Estimated by a model fitted to DFT

formula & space group & case & method & remark & result \\
\hline
β-gallium sesquioxide & C2/m & nitrogen-copper pair (N$_\text{O}$–Cu$_\text{Ga}$) & ML-HSE06 & - & pair binding energy for neutral pair from neutral constituents (> 0 is attractive) 0.99 eV \\
monoclinic indium gallium zinc oxide (InGaZnO$_{4}$) & P2/m & beryllium-fluorine pair (Be$_\text{i}$–F$_\text{O}$), an ordered alloy & ML-predicted HSE06 & - & pair binding energy for F$_\text{O}^{+}$ + Be$_\text{i}^{2+}$ → (F$_\text{O}$–Be$_\text{i}$)$^{3+}$ (> 0 is attractive) -0.71 eV \\
ZrO2 & P42/nmc & Sb migration by the interstitial mechanism, tetragonal, charge +5 & estimated HSE06 & - & migration barrier 2.77 eV \\
diamond-cubic germanium & - & zinc-aluminum pair (Zn$_\text{Ge}$–Al$_\text{Ge}$) & ML-estimated HSE06 & shallow levels aren't counted & (2−/−) charge transition level below the CBM 0.47 eV \\
alpha-aluminum(III) oxide & - & rhenium-chlorine pair (Re$_\text{Al}$–Cl$_\text{O}$) & estimated HSE06 & shallow levels aren't counted & (2+/3+) charge transition level above the VBM 2.43 eV \\
diamond cubic Si & Fd-3m & Bi on Si's site next to interstitial Cl & ML-HSE06 & - & pair binding energy for neutral pair from neutral constituents (> 0 is attractive) 0.58 eV \\
4H-carborundum & P6$_{3}$mc & interstitial sulfur diffusion, singly positive & ML-estimated HSE06 & - & migration barrier 1.98 eV \\
baddeleyite-type hafnium(IV) oxide & - & hydrogen-arsenic pair (H$_\text{i}$–As$_\text{O}$) & ML-estimated HSE06 & - & pair binding energy for As$_\text{O}^{-}$ + H$_\text{i}^{+}$ → (As$_\text{O}$–H$_\text{i}$)$^{0}$ (> 0 is attractive) 0.95 eV \\
bulk 2H-tungsten(IV) selenide & P6$_{3}$/mmc & interstitial gold diffusion, singly positive & surrogate HSE06 & - & migration barrier 0.83 eV \\
HfSiO4 & I41/amd & In on Hf's site next to In on Si's site & estimated HSE06 & - & pair binding energy for In$_\text{Hf}^{-}$ + In$_\text{Si}^{-}$ → (In$_\text{Hf}$–In$_\text{Si}$)$^{2-}$ (> 0 is attractive) -0.29 eV \\
2H-moly disulfide & P6$_{3}$/mmc & vacancy-scandium pair (V$_\text{Mo}$–Sc$_\text{Mo}$) & ML-estimated HSE06 & shallow levels aren't counted & (−/0) charge transition level below the CBM 1.43 eV \\
rhombohedral lanthanum aluminium oxide & R$\bar{3}$c & interstitial gold diffusion, singly negative & surrogate r²SCAN & - & migration barrier 1.11 eV \\
monoclinic hafnium zirconate (HfZrO$_{4}$) & Pc & iron-fluorine pair (Fe$_\text{Hf}$–F$_\text{O}$), an ordered alloy & estimated HSE06 & - & pair binding energy for F$_\text{O}^{+}$ + Fe$_\text{Hf}^{+}$ → (F$_\text{O}$–Fe$_\text{Hf}$)$^{2+}$ (> 0 is attractive) -0.03 eV \\
wurtzite aluminium nitride & P6$_{3}$mc & tin-oxygen pair (Sn$_\text{Al}$–O$_\text{N}$) & estimated HSE06 & shallow levels aren't counted & (2−/0) charge transition level above the VBM 5.26 eV \\
wurtzite GaN & P63mc & Fe on Ga's site next to interstitial Ni & estimated HSE06 & - & pair binding energy for Fermi level in the middle of the gap (> 0 is attractive) 0.48 eV \\
zinc-blende GaAs & F-43m & Al on Ga's site next to Si on As's site & ML-predicted HSE06 & - & pair binding energy for neutral pair from neutral constituents (> 0 is attractive) -0.09 eV \\